These calculated values have been blurred a little, so none is exact

compound  symmetry  system  functional  remark  result
monoclinic ZrO2  -  substitutional F on the O site and a single C atom replacing O on neighbouring sites  approximate HSE06  -  +5/-1 level relative to the VBM 2.85 eV
wurtzite AlN  -  N vacancy  approximate HSE06  -  +2/+1 ionization level above the VBM 0.49 eV
α-quartz SiO2  -  P on Si's site next to a vacancy of Si  approximate HSE06  -  defect-pair binding energy for P_Si(+1) + v_Si(-1) → P_Si–v_Si(0) 2.77 eV
rock-salt MgO  -  Sc_Mg substitutional defect and Ga on the Mg sublattice on neighbouring sites  approximate HSE06  -  binding energy (positive if they attract) (Fermi level at the valence band's top) -0.7 eV
β-Ga2O3  -  Mg on Ga's site  approximate HSE06  -  transition level for +1/0 relative to the VBM 0.33 eV
zincite (ZnO)  -  fluorine in place of one oxygen atom paired with substitutional nitrogen on the oxygen sublattice  approximate HSE06  F_O–N_O(+5) has rearranged away from the named sites; F_O–N_O(+5) may not be converged; the host may rearrange around N_O(+3)  defect-pair binding energy for F_O(+1) + N_O(+3) + h⁺ → F_O–N_O(+5) -1.19 eV
ZrSiO4  -  diffusing Ru interstitials in charge state +2, zircon-type  approximate r2SCAN  At the highest saddle the closed shell isn't the lowest electronic state; If the spin changes on the way, to 2 unpaired electrons, the barrier in r2SCAN could be as low as 1.82 eV; If the spin changes on the way, to 2 unpaired electrons, the barrier in HSE06 could be as low as 1.93 eV  energy barrier for diffusion (excluding formation) (along [0 0 1]) 2.3 eV
rhombohedral LaAlO3  -  calcium substituting for lanthanum next to nitrogen on the oxygen site  approximate HSE06  Ca_La–N_O(+5) may not be converged  transition level above valence band (+5/+4) 0.05 eV
α-Al2O3  -  Mo on interstitial sites in charge state +3, unpaired electrons: 3  approximate HSE06  1 of the search's elastic bands or relaxations gave no result, which could hide a lower path  migration enthalpy (along [0 0 1]) 4.29 eV
cubic BN  -  nearest-neighbour configuration of a single Mg atom replacing B and Mg occupying one B site  approximate HSE06  -  complex binding energy, Mg_B(-1) + Mg_B(0) → Mg_B–Mg_B(-1) 0.37 eV
SiGe, ordered as zinc blende (the real alloy is random)  -  As at a Si site paired with a vacancy on the Ge site  approximate HSE06  As_Si–v_Ge(0) can rearrange into a lower defect; As_Si–v_Ge(-1) can rearrange into a lower defect  0/-1 transition level relative to the CBM (downward) 0.43 eV
Hf0.5Zr0.5O2 in hafnia's polar orthorhombic form, with Hf and Zr in alternate (001) planes  -  one Si atom in place of a host Hf atom and substitutional Ga on the Hf site side by side  approximate HSE06  some electrons of Ga_Hf–Si_Hf(-3) may be the host's own  transition level above valence band (-1/-3) 5.42 eV
zinc-blende GaAs  -  B_Ga-Ga_As pair  approximate HSE06  B_Ga–Ga_As(-2) can rearrange into a lower defect; B_Ga–Ga_As can rearrange into a lower defect  binding energy of the -2 complex 0.61 eV
diamond-cubic Ge  -  C on Ge's site next to a vacancy of Ge  approximate HSE06  -  0/-1 ionization level above the VBM 0.26 eV
diamond cubic Si  Fd-3m  complex of Se replacing a Si atom and a Cl_i interstitial  approximate HSE06  -  association energy for Se_Si(0) + Cl_i(+1) → Se_Si–Cl_i(+1) 1.33 eV
wurtzite GaN  -  Al on Ga's site next to Mn on Ga's site  approximate HSE06  -  0/-1 level below the conduction band minimum 1.88 eV
BAs  -  Ga_B–V_B pair carrying total charge -3, zinc-blende  approximate HSE06  The r2SCAN search in 216 sites also met a path whose top is at only about 3.4 eV  migration barrier (in all three dimensions) 3.51 eV
orthorhombic Si2N2O  -  Al occupying one Si site immediately neighbouring F substituting for O  approximate HSE06  -  binding energy evaluated at the conduction band's bottom -0.46 eV
β-Si3N4  -  Si-on-N substitution in the first coordination shell of substitutional B on the Si site  approximate HSE06  B_Si–Si_N(0) can rearrange into a lower defect; B_Si–Si_N can rearrange into a lower defect  +1/0 level relative to the VBM 1.08 eV
TiO2  I41/amd  Mn on interstitial sites [+3], anatase, unpaired electrons: 4  approximate r2SCAN  -  migration barrier (in all three dimensions) 1.61 eV
CaF2  -  interstitial Ti atom in charge state +2, fluorite-type, unpaired electrons: 2  approximate r2SCAN  -  hopping barrier for long-range diffusion (in all three dimensions) 3.32 eV
In2O3  Ia-3  interstitially diffusing Ru carrying total charge +2, bixbyite  approximate HSE06  At the highest saddle the closed shell isn't the lowest electronic state; If the spin changes on the way, to 2 unpaired electrons, the barrier in r2SCAN could be as low as 2.16 eV  activation energy for migration (in all three dimensions) 2.89 eV
HfSiO4  -  -1 state of the Sb interstitial, zircon-type  approximate HSE06  -  activation energy for migration (along [0 0 1]) 0.86 eV
polar orthorhombic HfO2  -  Si replacing a Hf atom next to a vacant Hf site  approximate HSE06  the host may rearrange around Si_Hf–v_Hf(0); v_Hf(0) can rearrange into a lower defect; the host may rearrange around v_Hf(0); v_Hf can rearrange into a lower defect  binding energy associated with Si_Hf(0) + v_Hf(0) → Si_Hf–v_Hf(0) 1.33 eV
β-SiC  -  substitutional O on the C site as a nearest neighbour of a single N atom replacing C  approximate HSE06  -  complex binding energy, N_C(+1) + O_C(+2) → N_C–O_C(+3) -1.1 eV
rutile GeO2  -  mobile interstitial Sb in the +3 charge state  approximate HSE06  -  rate-limiting migration barrier (in all three dimensions) 2.33 eV
ZnS  F-43m  interstitial Ge, q = +2, zinc-blende  approximate HSE06  The lowest form's or the saddle's largest moves, in the smaller cell and then in HSE06, add up to over 0.8 Å, so HSE06's value is less sure  long-range migration barrier (in all three dimensions) 0.22 eV
bixbyite Y2O3  -  N_O–V_O pair, q = -1  approximate HSE06  At the highest saddle the closed shell isn't the lowest electronic state  hopping barrier for long-range diffusion (in all three dimensions) 2.46 eV
3C-GaP  -  complex of Te at a P site and a V_Ga vacancy  approximate HSE06  -  ε(+1/0) − E_V 0.19 eV
hexagonal La2O3  -  Zr in place of one La atom next to a missing O atom  approximate HSE06  -  binding energy associated with Zr_La(+1) + v_O(+1) → Zr_La–v_O(+2) 0.4 eV